crystal & symmetry & functional & spin splitting Δ$_{CB}$ [meV] \\
\hline
NbC$_2$F$_6$SeCl$_5$ & #36 & ML-r2SCAN + SOC & 0.3 \\
Rb$_2$PdBr$_4$ & #123 & ML-r2SCAN + SOC & 0.0 \\
CaAs2S4 & P1 & ML-r2SCAN + SOC & 20.3 \\
Hg$_2$WO$_4$ & #15 & ML-r2SCAN + SOC & 0.0 \\
CsBaAs & #216 & ML-r2SCAN + SOC & 0.0 \\
Sr4CdO5 & P-1 & ML-r2SCAN + SOC & 0.0 \\
natroxalate (Na$_2$C$_2$O$_4$) & - & ML-r2SCAN + SOC & 0.0 \\
YAs$_3$S$_9$ & #9 & ML-r2SCAN + SOC & 3.0 \\
K$_9$Y$_3$Si$_{12}$O$_{32}$F$_2$ & #2 & ML-r2SCAN + SOC & 0.0 \\
Ag2GeSe2S & R3 & ML-r2SCAN + SOC & 0.6 \\
Mg$_2$Os$_2$O$_7$ & #98 & ML-r2SCAN + SOC & 21.5 \\
ZnIr2Te4 & Fd-3m & ML-r2SCAN + SOC & 0.0 \\